Properties predicted by machine learning for real and hypothetical materials:

ML-HSE run on C16H12AgN8 [C2/c] finished: predicted E_gap = 1.92 eV
ML-r2SCAN+U+rVV10 run on Na4VCl6 [P4/mnc] finished: predicted E_gap = 3.27 eV